Estimated by a model fitted to DFT

[surrogate r2SCAN] BAs (F-43m), migration of interstitial silicon, zinc-blende, charge +2: migration energy = 1.58 eV
[ML-HSE06] C (Fd-3m), boron atom occupying a carbon site paired with an extra, interstitial potassium atom: fixed-charge binding energy for B_C(-1) + K_i(+1) → B_C–K_i(0) = 1.24 eV
[ML-predicted HSE06] h-BN (P63/mmc), Ga at a site normally held by B and the H_i defect on neighbouring sites: complex binding energy with E_F at mid-gap = 0.74 eV
[ML-HSE06] β-Si3N4, C in place of one N atom next to a Fe atom at an interstitial site: binding energy for C_N(+1) + Fe_i(+1) → C_N–Fe_i(+2) = 1.13 eV
[surrogate HSE06] 3C-SiC, substitutional tin on the silicon sublattice beside arsenic on the silicon site: binding energy (positive if they attract) (As_Si(+1) + Sn_Si(0) → As_Si–Sn_Si(+1)) = -0.05 eV
[ML-predicted HSE06] α-Al2O3 (R-3c), Ca on Al's site next to Na on Al's site (remark: shallow levels aren't counted): ε(-1/-2) referenced to the valence band edge = 1.92 eV
[ML-predicted HSE06] silicon, F_i-Li_i pair (remark: shallow levels aren't counted): +2/0 transition level relative to the CBM (downward) = 0.85 eV
[ML-estimated HSE06] wurtzite ZnO, first-neighbour pair formed by the Y_Zn substitutional defect and Ga at a site normally held by Zn: binding energy in the neutral charge state = -0.43 eV
[ML-estimated HSE06] bulk 2H-WSe2, Re on W's site next to Zr on W's site: pair binding energy for a Fermi level at the valence band's top = 0.35 eV
[estimated HSE06] rhombohedral LaAlO3 (R-3c), B replacing a La atom next to N in place of one O atom: equilibrium binding energy at the conduction band's bottom = 0.39 eV
[ML-HSE06] monoclinic ZrO2, nearest-neighbor pair of a silicon atom occupying a zirconium site and silver on the zirconium site: neutral binding energy = 1.06 eV
[surrogate HSE06] bixbyite In2O3, nearest-neighbor pair of P at an O site and Br substituting for O: defect-pair binding energy for Br_O(+1) + P_O(+1) → Br_O–P_O(+2) = 0.12 eV
[ML-HSE06] zinc-blende GaAs (F-43m), Cu_Ga substitution paired with an extra, interstitial O atom: binding energy (positive if they attract) (between neutral defects) = 0.25 eV
[ML-estimated HSE06] wurtzite AlN, Fe on Al's site next to Hf on Al's site (remark: shallow levels aren't counted): location of ε(-1/-2) above the valence band edge = 5.57 eV
[ML-estimated HSE06] rutile GeO2, As substituting for Ge immediately neighbouring Na at a site normally held by Ge: energy gain upon As_Ge(+1) + Na_Ge(0) → As_Ge–Na_Ge(+1) = 0.62 eV
[ML-predicted r2SCAN] bixbyite Sc2O3, La_Sc–V_Sc pair, q = -3: migration enthalpy = 2.87 eV
[ML-estimated HSE06] α-quartz SiO2, nearest-neighbour pair of Sn substituting for Si and the Sn-on-Si substitution (remark: shallow levels aren't counted): +1/0 level, VBM-referenced = 0.06 eV
[estimated r2SCAN] ZnTe (F-43m), gallium migration by the interstitial mechanism, zinc-blende, charge +1: migration barrier = 0.82 eV
[ML-estimated HSE06] hexagonal GaN, Hf in place of one Ga atom paired with Mn in place of one Ga atom: complex binding energy, Hf_Ga(+1) + Mn_Ga(-1) → Hf_Ga–Mn_Ga(0) = 0.62 eV
[ML-estimated HSE06] zinc-blende InP, Mo atom occupying an In site paired with a Na interstitial (remark: shallow levels aren't counted): +2/+1 charge-state transition energy above the VBM = 0.79 eV
[ML-predicted HSE06] anatase TiO2, 1NN complex of As substituting for O with a single H interstitial: binding energy (positive if they attract) (Fermi level at mid-gap) = -0.13 eV
[ML-estimated HSE06] monoclinic HfO2 (P21/c), complex of Sc on the Hf sublattice and one Ta atom in place of a host Hf atom at nearest-neighbour separation (remark: shallow levels aren't counted): ε(-1/-2) above the valence band maximum = 5.39 eV
[surrogate r2SCAN] zinc-blende GaP, 0 state of the Mn interstitial: migration barrier = 0.49 eV
[ML-HSE06] zinc-blende CdTe (F-43m), nearest-neighbor pair of a Li interstitial and the Cd vacancy: binding energy (positive if they attract) (Fermi level at the conduction band's bottom) = 0.9 eV